Rough figures, taken from calculations and perturbed at random

## alpha-quartz SiO<sub>2</sub> (space group P3<sub>2</sub>21, trigonal), pair made of a F dopant on an O site and a Si vacancy (FO–VSi)
approximate HSE06 results
E<sub>b</sub> (> 0 is attractive) for (F<sub>O</sub>-V<sub>Si</sub>)<sup>1+</sup> formed from F<sub>O</sub><sup>1+</sup> + V<sub>Si</sub><sup>0</sup>: 2.82 eV

## monoclinic ZrO2 (space group P21/c), F on O's site next to Ge on Zr's site
approximate HSE06 results
transition level (1−/1+) below E<sub>c</sub>: 1.97 eV

## AlN, pair made of a Ga dopant on an Al site and an Y dopant on an Al site (GaAl–YAl)
approximate HSE06 results
remark: at or just beyond a band edge in HSE06
acceptor level (1−/0) above E<sub>v</sub>: 5.92 eV

## 4H-SiC (space group P63mc), O on C's site next to a vacancy of Si
approximate HSE06 results
remark: v_Si can rearrange into a lower defect
E<sub>b</sub> (> 0 is attractive) for neutral pair from neutral constituents: 5.63 eV

## tetragonal HfSiO<sub>4</sub> (space group I4<sub>1</sub>/amd, tetragonal), pair made of a N dopant on an O site and H at an interstitial site (N<sub>O</sub>–H<sub>i</sub>)
approximate HSE06 results
transition level (0/2+) above E<sub>v</sub>: 1.2 eV

## monoclinic ordered Hf<sub>0.5</sub>Zr<sub>0.5</sub>O<sub>2</sub> (space group Pc, monoclinic), pair made of a N dopant on an O site and a Sc dopant on a Hf site (NO–ScHf), alloy in an ordered configuration
approximate HSE06 results
remark: the host may rearrange around N_O–Sc_Hf(+4); the host may rearrange around N_O(+5); N_O(+5) may not be converged
E<sub>b</sub> (> 0 is attractive) for (N<sub>O</sub>-Sc<sub>Hf</sub>)<sup>4+</sup> formed from N<sub>O</sub><sup>5+</sup> + Sc<sub>Hf</sub><sup>1-</sup>: 1.65 eV

## ZnO (space group P63mc), C migration by the interstitial mechanism, wurtzite, charge +2
approximate r2SCAN results
migration energy in the (0 0 1) plane: 1.47 eV

## BeO (space group P63mc), Cr migration by the interstitial mechanism, wurtzite, charge 0, unpaired electrons: 4
approximate r2SCAN results
migration barrier in all three dimensions: 1.5 eV

## Si, pair made of a C substitutional and Cu at an interstitial site (C<sub>Si</sub>–Cu<sub>i</sub>)
approximate HSE06 results
E<sub>b</sub> (> 0 is attractive) for (C<sub>Si</sub>-Cu<sub>i</sub>)<sup>1+</sup> formed from C<sub>Si</sub><sup>0</sup> + Cu<sub>i</sub><sup>1+</sup>: 0.08 eV

## m-HfO<sub>2</sub>, pair made of a C dopant on an O site and Cu at an interstitial site (C<sub>O</sub>–Cu<sub>i</sub>)
approximate HSE06 results
remark: C_O–Cu_i(+7) may not be converged; C_O–Cu_i(+5) may not be converged; a level of C_O–Cu_i may be missing
transition level (5+/7+) above E<sub>v</sub>: 1.68 eV

## rhombohedral YOF (space group R-3m, rhombohedral), interstitial Sb (Sb<sub>i</sub>) diffusion, q = -1
approximate r2SCAN results
remark: In r2SCAN the search met a form with two or more host atoms on other elements' sites, 1.8 eV under the path's top
migration energy in the (0 0 1) plane: 1.49 eV

## monoclinic Ga<sub>2</sub>O<sub>3</sub>, pair made of a Li dopant on a Ga site and a S dopant on an O site (LiGa–SO)
approximate HSE06 results
transition level (2−/0) above E<sub>v</sub>: 1.96 eV

## rhombohedral perovskite LaAlO<sub>3</sub>, pair made of a N dopant on an O site and a N dopant on an O site (NO–NO)
approximate HSE06 results
transition level (3+/4+) above E<sub>v</sub>: 1.18 eV

## alpha-quartz GeO<sub>2</sub> (space group P3<sub>1</sub>21, trigonal), Y dopant on a Ge site (YGe)
approximate HSE06 results
remark: Y_Ge can rearrange into a lower defect; the host may rearrange around Y_Ge(+1)
donor level (0/1+) above E<sub>v</sub>: 0.51 eV

## wurtzite GaN (space group P63mc), Al on Ga's site next to F on N's site
approximate HSE06 results
E<sub>b</sub> (> 0 is attractive) for (Al<sub>Ga</sub>-F<sub>N</sub>)<sup>2+</sup> formed from Al<sub>Ga</sub><sup>0</sup> + F<sub>N</sub><sup>2+</sup>: 0.05 eV

## rutile SnO<sub>2</sub> (space group P4<sub>2</sub>/mnm, tetragonal), interstitial P (P<sub>i</sub>) diffusion, q = +3
approximate r2SCAN results
remark: At the lowest form or the saddle a carrier is only weakly bound, and spreads over much of the supercell
[0 0 1] migration barrier: 2.11 eV